| Compound | Symmetry | Functional | E_f [eV atom⁻¹] |
|---|---|---|---|
| Mn2Ni(PO4)2·2H2O | P21/c | ML-r²SCAN+U | -2.0 |
| K2CaMn2Zn5As6 | P-1 | ML-r²SCAN+rVV10 | -0.6 |
| KAl3SnSb2 | Ama2 | ML-DFT (r2SCAN) | -0.2 |
| MnNbO3 | P21/m | ML-DFT (r2SCAN) | -2.5 |